The following values are all machine-learning estimates of the named functional's results, rather than calculations or measurements. Some random noise has been added.

Using ML-estimated DFT-r2SCAN, we find that the relaxed work of separation (impurity left on the energetically preferred surface) for NbC(001) covered first with aluminum at 7.3 atoms per nm² and then with Sn(100) (remark: not checked against measurements) is about 1.13 J/m².
This section concerns an interface holding boron at a coverage of 1/3 ML between Cu(111) and β-gallia-type Ga₂O₃(010) (remark: not checked against measurements), whose relaxed work of separation (cost per unit area of detaching the film, with the impurity on the more favourable face) in ML-estimated DFT-r2SCAN is about 1.22 J/m².
The work of separation (relaxed, with the impurity staying on whichever surface gives the lower energy) obtained with ML-estimated r2SCAN+rVV10 for Pt₃Sn(111) deposited over chlorine at 13.5 atoms per nm² on CaF₂(111) (remark: this method failed a lab check: a work of adhesion's change between two substrates) is 0.3 J/m².
The short answer is that the ML-estimated DFT-r2SCAN relaxed interfacial work of separation for NiAl(110)/Y-terminated YB₂(0001) with boron impurities at 8.5e14 cm⁻² between film and substrate (remark: not checked against measurements) is 2.8 J/m².
In the ML-estimated DFT-r2SCAN description of Au(111) on SnO₂(110) with chlorine at 2/3 monolayer coverage trapped beneath the film (remark: not checked against measurements), the work of separation (relaxed separated slabs minus the joined interface, per unit area, with the impurity on its preferred side) is 0.1 J/m².
If ML-estimated DFT-r2SCAN is used for the Ta(110)/MoN(10-10) interface with silicon at a coverage of 0.89 ML (remark: not checked against measurements), the resulting relaxed separation energy per unit area is 1.88 J/m².
The interfacial work of separation obtained with ML-estimated DFT-r2SCAN for the Rh(001)/bixbyite-type In₂O₃(110) stack with fluorine at 12.4 atoms per nm² between the layers (remark: not checked against measurements) is about 0.57 J/m².
The ML-estimated r2SCAN+rVV10 prediction for the relaxed work of separation (impurity left on the energetically preferred surface) of an interface holding 9.8e14 atoms/cm² of titanium between Pd(001) and TiN(001) (remark: this method has passed no lab check, and failed one on pairs that react) is about 3.7 J/m².
The ML-estimated r2SCAN+rVV10 work of separation (relaxed separated slabs minus the joined interface, per unit area, with the impurity on its preferred side) for TiAl(101) on TaN-terminated Ta₂N(11-21) with 3.9e14 atoms/cm² of nitrogen where the two meet (remark: this method has passed no lab check, and failed one on pairs that react) is about 3.34 J/m².
The ML-estimated DFT-r2SCAN functional places the work of separation (relaxed, with the impurity staying on whichever surface gives the lower energy) for the interface between Pb(001) and TaN-terminated ε-TaN-type TaN(11-21) containing 0.78 ML of carbon (remark: not checked against measurements) at 0.86 J/m².
What does ML-estimated DFT-r2SCAN give for the work of separation of an interface holding boron impurities at 1.2e15 cm⁻² between Cr(110) and Ta₂O₅(111) (remark: not checked against measurements)? 1.1 J/m².
The ML-estimated r2SCAN+rVV10 data give the relaxed adhesion energy (work per area to split the interface, minimized over which surface keeps the impurity) for Co(0001) in contact with PtCoO₂(01-12) across an interface containing hydrogen at an areal density of 13.0 nm^-2 (remark: this method has passed no lab check, and failed one on pairs that react) as 1.24 J/m².
